Machine-learning estimates, not calculations

We ran ML-predicted HSE06 hybrid DFT on Fe_i–In_Hf in monoclinic HfO2 (P21/c) and found that its association energy ((In_Hf–Fe_i)′′ formed from In_Hf′ + Fe_i′, positive = bound) is 0.19 eV. When H_i–Cu_i in 4H-CSi is calculated with surrogate HSE06 hybrid DFT, the association energy (neutral pair from neutral constituents, positive = bound) is 2.71 eV.